Surrogate-model predictions

{"compound": "baddeleyite-type HfO2", "system": "K at a site normally held by Hf immediately neighbouring an extra N atom between lattice sites", "method": "estimated HSE06", "remark": "shallow levels aren't counted", "distance of the -4/-6 level below the conduction band [eV]": 1.47}
{"compound": "α-Al2O3", "system": "I on O's site next to interstitial N", "method": "ML-estimated HSE06", "remark": "shallow levels aren't counted", "CBM-referenced depth of ε(0/-2) [eV]": 0.53}